Surrogate-model predictions

{"compound": "orthorhombic TiSi (001)/WC-type MoP (0001)", "method": "ML-predicted r2SCAN+rVV10", "interface separation energy [J m-2]": 4.36}